Rough figures, taken from calculations and perturbed at random

[approximate HSE06] 4H-SiC, complex of Be at a site normally held by Si and the H interstitial at nearest-neighbour separation: charge-neutral pair binding energy = 4.16 eV